Values estimated by a neural network for known or invented materials (not first-principles results).

- Co<sub>2</sub>LiSi (#225): ML-r²SCAN plasma energy 5.50 eV
- ZrSiS(001) [P4/nmm]/Sb<sub>2</sub>Se<sub>3</sub>(100) [Pnma]: ML-r2SCAN+rVV10 (remark: this method failed a lab check) W<sub>sep</sub> 0.25 J m-2